Estimated by a model fitted to DFT

A complex of Zn at the Si position and interstitial Cr in quartz (SiO2) (space group P3221) was studied in estimated HSE06 hybrid DFT (remark: shallow levels aren't counted), where its transition level above valence band (+2/+1) equals 0.18 eV. Within estimated HSE06 hybrid DFT, Fe migration by the interstitial mechanism in SnO (space group P4/nmm) (tetragonal, charge 0) is found to have a migration barrier of 0.53 eV. Within estimated HSE06 hybrid DFT, Cd on Hf's site next to Y on Hf's site in monoclinic HfO2 (space group P21/c) is found to have a binding energy (positive if they attract) (Cd_Hf(0) + Y_Hf(-1) → Cd_Hf–Y_Hf(-1)) of 0.51 eV. A complex of Sb at the C position and interstitial N in 3C-SiC (space group F-43m) was studied in ML-HSE06 hybrid DFT, where its binding energy (positive if they attract) (Sb_C(+1) + N_i(+1) → Sb_C–N_i(+2)) equals -0.56 eV. A complex of Ge at the Zr position and W at the Zr position in monoclinic ZrO2 (space group P21/c) was studied in estimated HSE06 hybrid DFT (remark: shallow levels aren't counted), where its transition level above valence band (+2/+1) equals 3.14 eV. Mo on Al's site next to interstitial Cu in α-Al2O3 (space group R-3c) was studied in ML-predicted HSE06 hybrid DFT, where its binding energy (positive if they attract) (Mo_Al(+3) + Cu_i(+2) → Mo_Al–Cu_i(+5)) equals -1.96 eV. Migration of the C_Si–v_Si pair in Si (doubly negative) was studied in ML-predicted HSE06 hybrid DFT, where its migration barrier equals 2.6 eV. A complex of S at the N position and interstitial Ni in AlN was studied in ML-estimated HSE06 hybrid DFT, where its binding energy (positive if they attract) (S_N(0) + Ni_i(-1) → S_N–Ni_i(-1)) equals 0.87 eV. Interstitial F next to interstitial Li in bixbyite In2O3 (space group Ia-3) was studied in surrogate HSE06 hybrid DFT (remark: shallow levels aren't counted), where its transition level above valence band (+1/0) equals 0.55 eV.